Crystal & Symmetry & System & Theory & Remark & Result \\
\hline
BaSr5Zn6(CN2)12 & C222 & - & ML-HSEsol & - & estimated bandgap energy 4.5 eV \\
As44Se41Ge15 glass & - & - & ML-DFT (r2SCAN) & a learned potential made the glass & static dielectric constant ε0 12 \\
SrHf0.75Sn0.25O3/KNbO3 on SrTiO3(001) & - & - & an ML model of a dielectric-dependent hybrid + spin-orbit coupling & this method failed a lab check & conduction band lineup (KNbO3 measured from SrHf0.75Sn0.25O3) -3.4 eV \\
praseodymium cobalt aluminum silicide (Pr2CoAl2Si) & I4/m & - & ML-r²SCAN+rVV10 & - & bulk modulus B 76 GPa \\
cubic CdSe(110) with a TiSi(210) overlayer & - & - & ML-r²SCAN+rVV10 & this method failed a lab check & W_sep 0.9 J/m^2 \\
CdSe0.1875Te0.8125/MgTe on CdTe(001) & - & - & ML-HSE06 + spin-orbit coupling & this method failed a lab check & conduction band lineup (MgTe measured from CdSe0.1875Te0.8125) 1.2 eV \\
amorphous Al53Y39Sr8 oxynitride with 58% N & - & - & ML-r²SCAN with HSE06's shift & a learned potential made the glass; this method failed a lab check & estimated Tauc gap energy ET 3.5 eV \\
β-Ga2O3–β-AlGaO3 heterointerface (substrate: β-Al0.5In0.5GaO3(010)) & - & - & an ML model of a dielectric-dependent hybrid + spin-orbit coupling & this method failed a lab check & conduction band lineup (β-AlGaO3 measured from β-Ga2O3) 1.0 eV \\
Mg2Ga5 & I4/mmm & - & ML-DFT (r2SCAN) & - & intraband plasma frequency 5.1 eV \\
RbHgF2 & Pm & - & ML-r²SCAN+rVV10 & - & me* 0.9 mₑ \\
TiRu on a diamond(100) substrate & - & - & ML-r²SCAN with HSE06 band edges & this method failed a lab check & φBn 4.2 eV \\
BaLiAl intermetallic & Pnma & - & ML-DFT (r2SCAN) & - & resistivity ρ at 300 K 105 μΩ cm \\
Ga7AsSe20 & Cm & at 300 K & ML-r²SCAN+rVV10 & - & isotopically pure κph 1.5 W/(m·K) \\
Ni54N21Mg18P7 glass & - & - & ML-DFT (r2SCAN) & a learned potential made the glass & mass density ρm 5.8 g/cc \\
BaCu2 intermetallic & P63mc & (10-10) surface & ML-DFT (r2SCAN) & - & r²SCAN ΔE_ads(O) -1.7 eV \\
glaserite-type Rb3LuV2O8 & - & - & ML-DFT (r2SCAN) & - & effective mass of a hole (m*h) 5 mₑ \\
titanium silicide (Ti5Si2) & Cmcm & - & ML-DFT (r2SCAN) & - & ΔHf -0.6 eV atom⁻¹ \\
WB on a GaP(110) substrate & - & - & ML-r²SCAN with HSE06 band edges & this method failed a lab check & φBn 1.1 eV \\
scandium cobalt antimonide (ScCo2Sb) & Fm-3m & - & ML-DFT (r2SCAN) & - & estimated bandgap energy 0.0 eV \\
GdMg3Al4Ru2 intermetallic & C2/m & - & ML-DFT (r2SCAN) & - & intraband plasma frequency 3.4 eV \\
Rh6Sn3B2Ge2 & P-62m & - & ML-DFT (r2SCAN) & - & modulus of elasticity in shear 79 GPa \\
YAlF6 & R-3 & - & ML-DFT (r2SCAN) & - & effective mass of a hole (m*h) 10 mₑ \\
calcium sulfide (CaS3) & P-421m & V_{Ca} center & ML-r²SCAN with HSE06 band edges & further charges may be stable & (+1/0) donor level above the valence band 0.3 eV \\
strontium lead oxide (Sr2PbO4) & I4/mmm & - & ML-DFT (r2SCAN) & - & high-frequency relative permittivity 4.3 \\